Machine-learning estimates, not calculations

Compound & Theory & Remark & Work of separation W_sep [J m-2] \\
\hline
body-centered tetragonal indium (110)/triclinic CaGe2O5 (100) & ML-r2SCAN+rVV10 & this method failed a lab check: work of separation & 1.1 \\